# Surrogate-model predictions for materials that may not exist (not simulated directly)

We ran ML-r²SCAN with HSE06's shift on amorphous Pb39Ge39Bi22 oxide (remark: a learned potential made the glass; this method failed a lab check) and found that its predicted Eg (Tauc) is 3.56 eV.
We ran ML-r²SCAN+rVV10 with HSE06 band edges on a film of TiB2(10-11) [P6/mmm] on Li2ZrF6(10-10) [P-31m] (remark: this method failed a lab check) and found that its n-type barrier height is 2.32 eV.
When Si on Sb's site in BaCd2Sb2 in I41/amd is calculated with ML-r²SCAN+rVV10 with HSE06 band edges (remark: further charges may be stable), the (1−/0) CTL above the VBM is 0.05 eV.
We ran ML-r²SCAN+rVV10 on As2Cs3Ga(110) in Ibam and found that its E_surf is 0.24 J m⁻².
When the (110) surface of Rh2HfGe in Pnma is calculated with ML-r2SCAN, the work function is 4.45 eV.
We ran ML-r²SCAN+rVV10 on a film of NiAl(110) on B-type pentoxide-structured Nb2O5(100) (remark: this method failed a lab check) and found that its W_sep is 1.00 J m⁻².
When the neutral V_O defect in GeO3Zn in R-3 (O-rich) is calculated with ML-r2SCAN, the formation energy E_f is 4.80 eV.
We ran ML-r²SCAN+rVV10 with HSE06 band edges on the Pb(100)–1L SnS2 interface (remark: this method failed a lab check) and found that its n-type barrier height is 0.18 eV.
We ran ML-r2SCAN on As2Ca2O5Ra3Sc2 in I4/mmm and found that its ΔEf is -2.75 eV/atom.
We ran ML-r2SCAN on Al2O3 with a Mg3Au metal gate (remark: a learned potential made the glass) and found that its unrelaxed W_sep is 1.69 J m⁻².
When Ra3La6Cu2RuO17 in I-42d is calculated with ML-r²SCAN, quasi-harmonic to first order, the mean linear thermal expansion coefficient at 300 K from r2SCAN is 11.2 ppm/°C.
When Cs2La2PaSe6(110) in C2/m is calculated with ML-r²SCAN+rVV10, the E_vac − E_VBM is 2.97 eV.